Within ML-DFT (r2SCAN), TiRu on BAs(110) is found to have an interface energy E$_{int}$ of 1.28 J/m².
Within ML-DFT (r2SCAN), a film of ScNiSi on CdSe (000$\bar{1}$) is found to have an interface energy E$_{int}$ of -0.43 J/m².
Within ML-DFT (r2SCAN), MoPt2Si3 on Ga2AsP(001) is found to have an interface energy E$_{int}$ of 0.87 J/m².
Within ML-DFT (r2SCAN), LaSi on AlGaN2(000-1) is found to have an interface energy E$_{int}$ of 0.54 J/m².
a film of ZrIr$_{3}$ on ZnSe (001) was studied in ML-DFT (r2SCAN), where its interface energy E$_{int}$ equals 0.66 J/m².
a film of Ti$_{2}$AlN on GaP (001) was studied in ML-DFT (r2SCAN), where its interface energy E$_{int}$ equals -0.53 J/m².
a film of α-FeSi$_{2}$ on InGaP$_{2}$ (001) was studied in ML-DFT (r2SCAN), where its interface energy E$_{int}$ equals 1.68 J/m².
a film of Hf$_{2}$Ga on GaP (001) was studied in ML-DFT (r2SCAN), where its interface energy E$_{int}$ equals 0.04 J/m².
Within ML-DFT (r2SCAN), HfSi2 on CdZnTe2(110) is found to have an interface energy E$_{int}$ of 0.69 J/m².
a film of CuTe on CdSe (10$\bar{1}$0) was studied in ML-DFT (r2SCAN), where its interface energy E$_{int}$ equals 0.41 J/m².
Within ML-DFT (r2SCAN), a film of La$_{5}$Si$_{3}$ on β-Ga$_{2}$O$_{3}$ (100) is found to have an interface energy E$_{int}$ of -3.62 J/m².
Within ML-DFT (r2SCAN), Ti2Pd on O-terminated diamond(111) is found to have an interface energy E$_{int}$ of -6.51 J/m².
a film of Ni on GaP (110) was studied in ML-DFT (r2SCAN), where its interface energy E$_{int}$ equals 0.20 J/m².
a film of HfC on 6H-SiC (000$\bar{1}$) was studied in ML-DFT (r2SCAN), where its interface energy E$_{int}$ equals 1.66 J/m².
Within ML-DFT (r2SCAN), Re on ZnTe(110) is found to have an interface energy E$_{int}$ of 1.80 J/m².
a film of Zr$_{2}$Rh on GaN (000$\bar{1}$) was studied in ML-DFT (r2SCAN), where its interface energy E$_{int}$ equals -1.37 J/m².
a film of CaSi on CdTe (001) was studied in ML-DFT (r2SCAN), where its interface energy E$_{int}$ equals -0.95 J/m².
a film of Ni$_{3}$Sn$_{4}$ on AlGaAs$_{2}$ (110) was studied in ML-DFT (r2SCAN), where its interface energy E$_{int}$ equals 0.93 J/m².
Within ML-DFT (r2SCAN), Ti2N on 4H-SiC(000-1) is found to have an interface energy E$_{int}$ of 1.86 J/m².
Within ML-DFT (r2SCAN), a film of ErZn$_{12}$ on InAs (001) is found to have an interface energy E$_{int}$ of 0.57 J/m².
Within ML-DFT (r2SCAN), a film of TiTe on GaN (000$\bar{1}$) is found to have an interface energy E$_{int}$ of -0.86 J/m².
Within ML-DFT (r2SCAN), NbC on ZnS(110) is found to have an interface energy E$_{int}$ of 0.51 J/m².
a film of VSi$_{2}$ on InAlP$_{2}$ (110) was studied in ML-DFT (r2SCAN), where its interface energy E$_{int}$ equals 1.63 J/m².
Within ML-DFT (r2SCAN), a film of ScNi$_{2}$ on GaAs (001) is found to have an interface energy E$_{int}$ of 0.14 J/m².